Within ML-r²SCAN+rVV10 shifted to the HSE06 gap, RhBi2S4Br [C2/m, No. 12] is found to have a predicted energy difference ΔE (absorption onset minus band gap) of 0.32 eV.
Within ML-r²SCAN shifted to the HSE06 gap, BaNaP3O9 [P-1, No. 2] is found to have a predicted energy difference ΔE (absorption onset minus band gap) of 0.76 eV.